Properties predicted by machine learning (not simulated directly).

With ML-HSE06, we obtain for the (11-20) facet of rhombohedral InGdBa$_3$Se$_6$ (R-3c, rhombohedral) (from the bulk band edges) an ionization potential of 4.45 eV. Calculations on the (10-1) facet of triclinic ZnYO$_3$ (P1, triclinic) (from the bulk band edges) with ML-r²SCAN yield an ionization potential of 5.48 eV. With ML-r2SCAN+rVV10, we obtain for triclinic Ag$_3$Tl$_6$Ca$_3$Br$_5$Cl$_{10}$ (P1, triclinic) an estimated E$_{gap}$ of 3.26 eV. Calculations on an amorphous Nb$_{0.9}$Si$_{0.1}$O$_{2.45}$/MoTe$_2$ monolayer stack with ML-r2SCAN with hybrid band edges (remark: a learned potential made the glass; this method failed a lab check) yield a CBO (insulator minus the semiconductor) of -0.26 eV. With ML-HSE06, we obtain for monoclinic RuCa$_2$F$_8$ (C2/m, monoclinic) an estimated E$_{gap}$ of 2.91 eV. With ML-r2SCAN+rVV10 with HSE06 band edges, we obtain for P-31m Ta2N(0001) on P3121 Te(10-10) (remark: this method failed a lab check) an n-type barrier height of 0.32 eV. Calculations on amorphous Se$_{0.47}$Hf$_{0.38}$As$_{0.15}$ with ML-r2SCAN+rVV10 (remark: a learned potential made the glass) yield an energy of formation ΔE$_f$ of -1.20 eV per atom. Calculations on the (130) surface of RbLiF2 (Cmcm) (from the bulk band edges) with ML-r2SCAN+rVV10 yield an ionization potential of 6.68 eV. Calculations on HfO$_2$(101) (tetragonal zirconia type) with a Cu$_3$Au(111) overlayer with ML-r2SCAN+rVV10 with HSE06 band edges yield an n-type barrier height of 2.43 eV. Calculations on the (110) facet of cubic Sn$_{12}$AuY$_4$ (Im-3m, cubic) with ML-r²SCAN yield a surface energy γ of 0.54 J/m^2. Calculations on Tl3LaY2Te6 (C2/m) with ML-HSE06 yield a high-frequency relative permittivity of 8.4. Calculations on Nb3Zn3CoNi6Rh4C5 (C2/m) with ML-r²SCAN yield an ω$_p$ of 2.36 eV. With ML-r²SCAN, we obtain for the (010) facet of triclinic Al$_3$Rh (P-1, triclinic) a surface energy γ of 1.40 J/m^2. Calculations on the In$_{0.125}$Al$_{0.875}$As$_{0.3125}$Sb$_{0.6875}$/AlSb heterojunction (substrate: In$_{0.5625}$Ga$_{0.4375}$As(001)) with ML-HSE06 + SOC (remark: this method failed a lab check) yield a VBO (first layer − the second layer) of -0.17 eV. With ML-r2SCAN+rVV10, we obtain for α-In$_2$Se$_3$ monolayer (tetrahedral In down)/Au(111) an unrelaxed interfacial cleavage energy of 0.51 J/m^2. With ML-r²SCAN, we obtain for trigonal Mn$_2$CaP$_2$ (P3$_2$21, trigonal) a conduction-band effective mass of 1.51 m0. Calculations on MoSe$_2$ monolayer/Sc(0001) with ML-r2SCAN+rVV10 yield an unrelaxed interfacial cleavage energy of 2.19 J/m^2. Calculations on amorphous Al81Ti10B9 oxynitride with 35% N with ML-r2SCAN+rVV10 (remark: a learned potential made the glass) yield an energy of formation ΔE$_f$ of -2.47 eV per atom. Calculations on the (211) facet of cubic BiAg$_4$Sr (F-43m, cubic) with ML-r²SCAN yield a surface energy γ of 0.71 J/m^2. Calculations on the (001) facet of tetragonal HfBa$_2$Te$_2$S$_2$ (I4/mmm, tetragonal) with ML-r2SCAN+rVV10 yield a surface energy γ of 0.33 J/m^2. Calculations on an oxygen self-interstitial (O$_\text{i}$) in tetragonal FeBa$_3$SbO$_7$ (I4mm, tetragonal) with ML-r2SCAN with HSE06 band edges (remark: further charges may be stable) yield a (+1/0) donor level above the valence band of 0.52 eV. With ML-r2SCAN+rVV10 with HSE06 band edges, we obtain for Nb$_3$Te$_4$(10-10) (P6$_3$/m)/Rb$_2$Se(111) (Fm-3m) (remark: this method failed a lab check) an n-type barrier height of 0.62 eV. With ML-r2SCAN with HSE06 band edges, we obtain for Al on In's site in In2Ga4O9 (P-1) (in the growth that favours it most) (remark: further charges may be stable) a defect formation energy at mid-gap of 0.30 eV. Calculations on amorphous As26Ge10Si9Se43Te12 with an ML model of a learned potential yield a ρ of 4.14 g/cm3. With ML-r2SCAN+rVV10, we obtain for a neutral Hf vacancy in HfW23N48 (C222) (Hf-rich) a defect formation energy of 8.47 eV. With ML-HSE06 + SOC, we obtain for Si0.28125Ge0.71875/Al0.4375Ga0.5625As on Ge(110) (remark: this method failed a lab check) a VBO (first layer − the second layer) of 0.67 eV. With ML-HSE06, we obtain for a nitrogen-on-oxygen substitution (NO) in monoclinic Al$_{14}$Mg$_3$O$_{24}$ (Cm, monoclinic) (remark: further charges may be stable) a (0/-1) acceptor level above the valence band of 1.58 eV. Calculations on amorphous Te$_{0.95}$Ge$_{0.05}$ with an ML model of a learned potential yield a ρ of 5.78 g/cm3. Calculations on the (11-1) facet of monoclinic AgInO$_2$ (C2/m, monoclinic) with ML-r2SCAN+U+rVV10 yield an ionization potential of 5.67 eV. Calculations on trigonal Al$_9$Sc$_2$Y$_6$Ca (P-31m, trigonal) with ML-r²SCAN yield a bulk modulus of 66 GPa. With ML-r2SCAN+U, we obtain for monoclinic ordered K$_{0.5}$Li$_{0.5}$PtSi$_2$O$_6$ (C2/m, monoclinic) (remark: without LO-TO splitting) a highest optical phonon frequency at Γ of 1124 cm^-1. With ML-r²SCAN, we obtain for tetragonal AlFeSi (I4mm, tetragonal) (remark: without LO-TO splitting) a highest optical phonon frequency at Γ of 457 cm^-1.